Estimates from a network trained on simulations for real and hypothetical materials (not calculations)

When Cs2NaAlAs2 [Ibam] is calculated with ML-r²SCAN, the predicted band gap E_g is 1.7 eV.

We ran ML-r²SCAN+U on monoclinic Na2Co4Cu3Te3O18 [Cc] and found that its E_f is -1.3 eV atom⁻¹.

We ran ML-r²SCAN with HSE06 band edges on the interface between IrSn2 and zinc sulfide (110) (remark: this method failed a lab check) and found that its n-type SBH is 1.6 eV.

We ran ML-r²SCAN+rVV10 on amorphous 54ZnO–31SnO2–15MgO (mol%) (remark: a learned potential made the glass) and found that its elastic modulus is 113 GPa.

When Ag5GePd3Pt15Au6 [Immm] is calculated with ML-r²SCAN (remark: without LO-TO splitting), the ω_max(Γ) is 236 cm⁻¹.

We ran ML-r²SCAN on the orthorhombic UZnP2 (010) surface [Pmn21] and found that its surface energy σ is 1.0 J m-2.

When Fm-3m TiN(100) on P63/mmc Mg(0001), fit 2 is calculated with ML-r²SCAN+rVV10 (remark: this method failed a lab check), the W_sep is 1.0 J m-2.

When a Mo-for-As substitution in rhombohedral Cu6Zn3As4S12 [R3] is calculated with ML-r²SCAN with HSE06 band edges (remark: further charges may be stable), the charge-state transition level (+1/0) referenced to the VBM is 0.6 eV.